# Approximate values from a learned model for materials that may not exist (not first-principles results)

[ML-HSE06+SOC] AlAs1−xSbx (x = 0.125)/GaAs1−xSbx (x = 0.4375) grown on Si(001) (remark: this method failed a lab check): CBM of the second layer relative to the first layer = 0.31 eV
[ML-r²SCAN] CaBe2P2 (Ima2) (remark: without LO-TO splitting): highest Γ-point phonon frequency = 592 cm^-1